Values estimated by a neural network for known or invented materials.

We ran an ML model of a dielectric-dependent hybrid + SOC on a Ba0.5Ca0.5Zr0.75Sn0.25O3/YScO3 heterostructure, (001) orientation, at the in-plane lattice constant of BiScO3 (remark: this method failed a lab check) and found that its CBO (YScO3 − Ba0.5Ca0.5Zr0.75Sn0.25O3) is 1.10 eV.
We ran ML-r2SCAN+rVV10 on a-TeO0.53N0.98 (remark: a learned potential made the glass) and found that its mass density (ρ) is 4.97 g/cm³.